Estimates, from a fitted model

ML-estimated linear coefficient of thermal expansion [10⁻⁶/K]
I4/mmm Sr2NiN2 17.2
Al₀.₈Fe₀.₂CO₃ 6.9
PRu₃ 8.7
AlCo₂C 9.9
Hf₃Ge₃Te₂O₁₆ 5.0
Cd₂S₂O₇ 9.0
OsCrTeO6 7.9
RbYF4 17.9
P2₁/c CsScOF₂ 15.7
MoH6 26.9
TeW₂O₆ 9.1
BaIn₂Si₂O₈ 7.5
Cmcm Ti0.84Nb0.16 8.8
P1̄ CH₁₇O₃N₅ 31.7
Ba₂Ga₂SiO₇ 9.4
Cr₂(CO₂)₃ 11.7